Estimates, from a fitted model

# ML-estimated static dielectric constant; ML-estimated formation enthalpy [eV/atom]; ML-estimated energy gap [electron-volts]; ML-estimated bulk modulus [GPa]
Ba₂Ge₂Mg₃O₁₄V₂: 10.3 -2.73 3.31 80
Ca₀.₂₁Sr₀.₇₉MnO₃ (Pnma, #62): 41.9 -2.56 1.70 158
CsTa₀.₄₉Nb₀.₅₁O₃: 45.0 -2.80 3.68 59
Li₃PrS₃: 14.2 -1.84 3.11 48.7
Ag2MoS4: 7.6 -0.35 1.81 19.6
Br₅CdRb₃ (I4/mcm, #140): 6.0 -1.75 4.45 13.0
MnO₅Ti₂ (Cmcm, #63): 21.4 -3.00 2.12 162
FeH₈C₂S₂N₂O₄ (P2₁/c, #14): 4.61 -0.70 3.12 18.9